ML estimates for real and hypothetical materials (not first-principles results):

[ML-HSE06] GdAu₂S₄O₁₆ (C2/m): predicted band gap Eg = 1.8 eV
[ML-HSE06] In₂Ge₂Sb₂Se₁₁S₃ (P2₁): predicted band gap Eg = 2.1 eV